{"formula": "hexagonal Ge₂As₃PPd₃Pt₅(12-30) surface", "sg": "P-6", "xc": "an ML model of the study of adsorption in HSE06 (starting from r²SCAN's structures)", "HSE06 adsorption energy of S [eV]": -0.66}
{"formula": "A-type Tm₂SiO₅(010) surface", "xc": "ML-RPBE", "hydrogen adsorption energy calculated with the RPBE functional [eV]": 1.62}
{"formula": "triclinic ordered ScGe₀.₂₅Si₁.₇₅(01-1) surface", "sg": "P-1", "xc": "ML-r2SCAN meta-GGA", "adsorption energy E_ads of F at the r2SCAN level [eV]": -1.82}
{"formula": "rhombohedral Zn₈IrPt₇ intermetallic", "sg": "R3m", "case": "(11-20) face", "xc": "an ML model of the study of adsorption in HSE06+D4 (starting from r²SCAN's structures)", "energy of adsorption of COOH from the D4-corrected HSE06 hybrid functional [eV]": -1.63}
{"formula": "tetragonal yttrium nickel magnesium antimonide (YNi₂MgSb₂)", "sg": "I-42d", "case": "(101) face", "xc": "an ML model of the study of adsorption in HSE06+D4 (starting from r²SCAN+rVV10's structures)", "ΔE_S* (HSE06+D4) [eV]": -2.44}
{"formula": "hexagonal rhenium ruthenium boride (ReRuB₄)", "sg": "P-6m2", "case": "(10-10) face", "xc": "an ML model of the study of adsorption in HSE06 (starting from r²SCAN's structures)", "E_ads of CO (HSE06) [eV]": -2.29}
{"formula": "orthorhombic zirconium chromium oxide (Zr₃CrO)", "sg": "Cmcm", "case": "(021) face", "xc": "ML-RPBE", "RPBE adsorption energy of OH [eV]": -2.18}
{"formula": "tetragonal InPtTi₂ intermetallic", "sg": "I4/mmm", "case": "(110) face", "xc": "ML-BEEF-vdW, on RPBE's structures", "H adsorption energy (BEEF-vdW) [eV]": -0.48}
{"formula": "orthorhombic Sn₈Cu₂CoLaBa₃(001) surface", "sg": "Amm2", "xc": "ML-RPBE", "RPBE adsorption energy of OH [eV]": -1.03}
{"formula": "rhombohedral Pt₄Pd₃ intermetallic", "sg": "R-3m", "case": "(0001) face", "xc": "ML-RPBE", "hydrogen adsorption energy calculated with the RPBE functional [eV]": -0.36}
{"formula": "In5Co2B6Pd9", "sg": "R-3m", "case": "(11-20) surface", "xc": "ML-r2SCAN meta-GGA", "r2SCAN Ead(OH) [eV]": -0.97}
{"formula": "orthorhombic TaNi₆Ga₅ intermetallic", "sg": "Cmmm", "case": "(010) face", "xc": "ML-RPBE", "hydrogen adsorption energy calculated with the RPBE functional [eV]": -0.08}